Surrogate-model predictions

Within ML-HSE06 hybrid DFT, the C_In-P_In complex in ZB InP (remark: shallow levels aren't counted) is found to have an E(2+/+) - E_VBM of 0.58 eV.

Within surrogate HSE06 hybrid DFT, the I_O-Na_La complex in hexagonal La₂O₃ (remark: shallow levels aren't counted) is found to have an E(-/3-) - E_VBM of 5.03 eV.